Estimated by a model fitted to DFT

| compound | method | remark | work of separation [J/m²] |
|---|---|---|---|
| cubic TmTl(111) grown on rhombohedral MoS2(0001) | estimated r2SCAN+rVV10 | this method failed a lab check: work of separation | 1.53 |
| rhombohedral LaAlO3(10-14) grown on cubic BP(110) | estimated r2SCAN+rVV10 | - | 1.98 |
| orthorhombic Nb5B6(010) grown on cubic CdS(110) | estimated r2SCAN+rVV10 | this method failed a lab check: work of separation | 2.15 |
| Fd-3m LiGa(110) on F-43m HfPdSn(110) | estimated r2SCAN+rVV10 | this method failed a lab check: work of separation | 2.75 |
| hexagonal NaO(10-10) grown on cubic CdSe(110) | estimated r2SCAN+rVV10 | - | 1.11 |
| cubic HoHg(100) grown on cubic AlAs(110) | estimated r2SCAN+rVV10 | this method failed a lab check: work of separation | 2.14 |
| hexagonal Ti(10-11) grown on hexagonal WC(10-10) | estimated r2SCAN+rVV10 | - | 5.98 |
| Fm-3m Ag(110) on I-42d CdGeAs2(101) | estimated r2SCAN+rVV10 | this method failed a lab check: work of separation | 1.17 |
| orthorhombic HfTe5(010) grown on cubic PrH2(111) | estimated r2SCAN+rVV10 | - | 1.03 |
| orthorhombic ZrPtGe(001) grown on tetragonal Bi2O2Se(101) | estimated r2SCAN+rVV10 | this method failed a lab check: work of separation | 1.48 |
| hexagonal Os(0001) grown on rhombohedral KYS2(0001) | estimated r2SCAN+rVV10 | this method failed a lab check: work of separation | 0.43 |
| tetragonal CuAlTe2(001) grown on cubic PbS(110) | estimated r2SCAN+rVV10 | - | 0.46 |
| cubic Ta(100) grown on tetragonal In(101) | estimated r2SCAN+rVV10 | - | 2.89 |
| AgMg(110)–Li3PO4(110) interface | estimated r2SCAN+rVV10 | this method failed a lab check: a work of adhesion's change between two substrates | 0.57 |
| cubic CdS(100) grown on cubic CuI(100) | estimated r2SCAN+rVV10 | - | 1.24 |
| cubic YMg(111) grown on orthorhombic CoGe2(110) | estimated r2SCAN+rVV10 | - | 2.86 |
| TiAl(101)–MgTiO3(10−14) interface | estimated r2SCAN+rVV10 | this method failed a lab check: a work of adhesion's change between two substrates | 1.67 |
| Pm-3m FeCo(110) on P4/mmm NbRu(110) | estimated r2SCAN+rVV10 | - | 4.85 |
| hexagonal Ti3Al(10-10) grown on tetragonal AgAlTe2(110) | estimated r2SCAN+rVV10 | this method failed a lab check: work of separation | 2.01 |
| cubic TaIr3(100) grown on rhombohedral CdCN2(11-20) | estimated r2SCAN+rVV10 | this method failed a lab check: work of separation | 2.2 |
| P21/c SrBiO3(011) on Pnnm FeAs2(001) | estimated r2SCAN+rVV10 | - | 1.59 |
| Ir(001)–AlF3(10−10) interface | estimated r2SCAN+rVV10 | this method failed a lab check: a work of adhesion's change between two substrates | 0.28 |
| I4/mmm NbGa3(001) on P63/mmc Ho(10-10) | estimated r2SCAN+rVV10 | - | 3.13 |
| Ir(111)–Ni2B(112) interface | estimated r2SCAN+rVV10 | this method has passed no lab check, and failed one on pairs that react | 4.54 |